Rough figures, taken from calculations and perturbed at random

Compound	Space group	Case	Theory	Result
CaF2	Fm-3m	0 state of Ar on interstitial sites, fluorite-type	approximate HSE06	migration enthalpy (in all three dimensions) 0.99 eV
GaP	F-43m	N migration by the vacancy mechanism, zinc-blende, on P's site, paired with a vacancy of P, charge -1	approximate r2SCAN	diffusion barrier (in all three dimensions) 2.06 eV